Ce2MgZr2N5 (P-31m, No. 162) by ML-r²SCAN+rVV10 => shear modulus 120 GPa
ilmenite-type ZnMnO3 by ML-r²SCAN+U (remark: without LO-TO splitting) => top optical phonon 676 cm-1
Li2Ca6Cd3HfS12 (Cm, No. 8), (132)-oriented surface by ML-r²SCAN+rVV10 => surface energy 0.68 J/m2
Sc8C7 (C2/m, No. 12), neutral vacancy on the carbon sublattice (V_C), C-rich by ML-r2SCAN => defect formation energy 0.65 eV
amorphous In40Ge7Se53 by ML-r²SCAN with HSE06's shift (remark: a learned potential made the glass; this method failed a lab check) => estimated Tauc gap 0.91 eV
Fe5SiC2 (I4/mcm, No. 140) by ML-PBEsol => phonon-limited resistivity at 300 K 87 μΩ cm
HfCuBi (I4mm, No. 107) by ML-r2SCAN => shear modulus 26.5 GPa
Cs8Ge2Te7S (C2/c, No. 15), (301)-oriented surface by ML-r²SCAN+rVV10 => ionization energy 3.64 eV